Properties predicted by machine learning for materials that may not exist (not first-principles results).

When Ba6SrCa3La2 [No. 160] is calculated with ML-DFT-r2SCAN, the lowest plasma frequency ωp is 0.88 eV.